## Cr2AsP3Se12 (R3), at 300 K
ML-r2SCAN+rVV10 results
isotopically pure lattice thermal conductivity: 1.30 W/(m K)

## KRhS2 (R-3m), at 300 K
ML-r2SCAN+rVV10 results
isotopically pure lattice thermal conductivity: 12.0 W/(m K)

## CaBe2As2 (I4/mmm), at 300 K
ML-r2SCAN+rVV10 results
isotopically pure lattice thermal conductivity: 8.0 W/(m K)

## BiMg2SbI4 (P2/m), temperature: 300
ML-r2SCAN+rVV10 results
mean lattice thermal conductivity with one isotope of each element at 300 K by the Boltzmann equation in r2SCAN: 1.40 W/(m K)